ML-HSE06 with spin–orbit coupling predicts that the GaAs1−xSbx (x = 0.625)–In0.6875Ga0.3125As0.375P0.625 heterointerface on a (001) InP substrate (remark: this method failed a lab check) has a conduction band offset of In0.6875Ga0.3125As0.375P0.625 with respect to GaAs0.375Sb0.625 of -0.32 eV.
ML-HSE06 with spin–orbit coupling predicts that the InxGa1−xAs (x = 0.3125)–GaAs1−xPx (x = 0.125) heterointerface on a (001) GaAs substrate (remark: this method failed a lab check) has a conduction band offset of GaAs0.875P0.125 with respect to In0.3125Ga0.6875As of 0.36 eV.
ML-HSE06 with spin–orbit coupling predicts that the In0.9375Ga0.0625As0.8125Sb0.1875–GaSb heterointerface on a (001) GaSb substrate (remark: this method failed a lab check) has a conduction band offset of GaSb with respect to In0.9375Ga0.0625As0.8125Sb0.1875 of 0.85 eV.
ML-HSE06 with spin–orbit coupling gives the InxAl1−xP (x = 0.9375)–AlAs1−xSbx (x = 0.4375) heterointerface on a (001) InP substrate (remark: this method failed a lab check) a conduction band offset of AlAs0.5625Sb0.4375 with respect to In0.9375Al0.0625P of 0.49 eV.
ML-HSE06 with spin–orbit coupling gives Al0.5625Ga0.4375As0.6875P0.3125/ZnSe0.9375Te0.0625 on GaAs(001) (remark: this method failed a lab check) a conduction band offset of ZnSe0.9375Te0.0625 with respect to Al0.5625Ga0.4375As0.6875P0.3125 of -0.18 eV.
ML-HSE06 with spin–orbit coupling predicts that the ZnTe–In0.4375Al0.5Ga0.0625P heterointerface on a (001) GaAs0.375P0.625 substrate (remark: this method failed a lab check) has a conduction band offset of In0.4375Al0.5Ga0.0625P with respect to ZnTe of -0.35 eV.
ML-HSE06 with spin–orbit coupling gives the Hg0.375Zn0.625S0.625Se0.375–HgxZn1−xSe (x = 0.3125) heterointerface on a (001) In0.3125Ga0.6875Sb substrate (remark: this method failed a lab check) a conduction band offset of Hg0.3125Zn0.6875Se with respect to Hg0.375Zn0.625S0.625Se0.375 of 0.07 eV.
ML-HSE06 with spin–orbit coupling gives the AlxGa1−xN (x = 0.875)–In0.125Al0.75Ga0.125N heterointerface on a (0001) ZnO substrate (remark: this method failed a lab check) a conduction band offset of In0.125Al0.75Ga0.125N with respect to Al0.875Ga0.125N of -0.57 eV.